To the reader: each result here is what a machine-learned model estimates the named functional would give, not a calculation or measurement. Some random noise has been added.

The value we adopt for the ML-HSE sequential binding energy (energy with which the preformed neutral cluster holds one further neutral interstitial) of the defect in Si-I made by adding an extra Fe atom between lattice sites to a dopant-vacancy complex of composition S2V is 2.48 eV.
The pairing energy for neutral defects (energy cost of separating the pair) obtained with ML-HSE for the N_i-Vac_Ge associate in zinc-blende SiGe (alloy in an ordered configuration) is 2.8 eV.
Applied to the Al3ZnV cluster in diamond cubic silicon (remark: all defects neutral), ML-HSE gives the total binding energy as 5.1 eV.
For the vacancy-centred Ge2CV cluster in diamond cubic Si (Fd-3m), we find the ML-HSE total binding energy (energy released on assembling the neutral cluster from isolated neutral defects) to be 1.2 eV.
When silicon (Si) containing one Cr atom in an interstitial position attached to a complex of one vacancy and three Al on adjoining lattice sites is treated with ML-HSE, the interstitial binding energy (relative to the existing neutral cluster and a distant neutral interstitial, positive if bound) is 2.0 eV.
According to ML-HSE, the binding energy E_b (neutral pair from neutral constituents, energy cost of separating the pair) for a Fe interstitial defect neighboring a C-for-Si substitution in zinc-blende SiGe (F-43m, an ordered alloy) equals 0.4 eV.
For the (O_Ge + Cr_Ge) complex in zinc-blende Si0.5Ge0.5 (F-43m, an ordered alloy), the binding energy (positive if they attract) (between neutral defects) at the ML-HSE level of theory is 1.17 eV.
The ML-HSE pairing energy for neutral defects (> 0 is attractive) for the Cu_Ge–Mo_i center in Ge is 1.9 eV.
Evaluating the binding energy Eb (positive if bound) for neutral pair from neutral constituents for the Cl_Ge–Ta_i center in diamond-cubic germanium with ML-HSE gives 2.5 eV.
We report the ML-HSE E_b (neutral defects, positive = bound) for a defect pair of hafnium on a lattice site and magnesium on a lattice site in diamond cubic Si (Fd-3m, no. 227) as 1.9 eV.
Question: For chromium in an interstitial position paired with sulfur in an interstitial position in diamond-cubic Ge (Fd-3m), what is the binding energy of the complex (neutral pair from neutral constituents, positive if bound) in ML-HSE? Answer: 1.1 eV.
For the Br_{Ge}–Mg_{Si} center in zinc blende SiGe (F-43m, cubic, atomically ordered alloy), the complex binding energy (isolated defects minus complex) for neutral defects expected from ML-HSE is 2.7 eV.
What does ML-HSE give for the interstitial trapping energy of one Mo atom in an interstitial position trapped by a vacancy with four C on neighbouring lattice sites in Si (remark: all defects neutral)? 2.8 eV.
Result for a vacancy with three In on neighbouring lattice sites in diamond-cubic Ge (Fd-3m, #227) with a single vanadium interstitial attached (remark: all defects neutral), ML-HSE level, interstitial-to-cluster binding energy: 2.1 eV.
ML-HSE binding energy (positive if they attract) (between neutral defects) for a complex of a substitutional Sc impurity and a substitutional Be impurity in silicon: about 1.78 eV.
The predicted binding energy (positive if they attract) (between neutral defects) for Cd on Ge's site next to interstitial Ag in zinc-blende SiGe (F-43m, an ordered alloy), using ML-HSE, is 1.6 eV.
The predicted full dissociation energy (cost of separating the cluster into a vacancy and individual dopants, all neutral) for the vacancy-centred Se2Ga2V cluster in Ge, using ML-HSE, is 5.5 eV.
At the ML-HSE level, the binding energy of the complex for neutral defects (positive means attraction) for a lanthanum–oxygen defect pair (La$_{\mathrm{Si}}$–O$_{\mathrm{i}}$) in zinc-blende Si$_{0.5}$Ge$_{0.5}$ (ordered alloy phase) is 1.1 eV.
